Machine-learning estimates for known or invented materials.

| Compound | Symmetry | System | Method | Formation energy of a close antisite pair [eV] |
|---|---|---|---|---|
| ScTa7O19 | P-6c2 | Ta and Sc on each other's sites, charge: 0 | ML-r2SCAN | 1.18 |
| SrGa2C2 | P-3m1 | Ga and Sr on each other's sites, charge: 0 | ML-r2SCAN | 4.55 |
| Re5Ge3 | P63/mcm | Ge and Re on each other's sites, charge: 0 | ML-r2SCAN | 1.98 |
| Y3TaO7 | P-1 | Y and Ta on each other's sites, charge: 0 | ML-r2SCAN | 1.34 |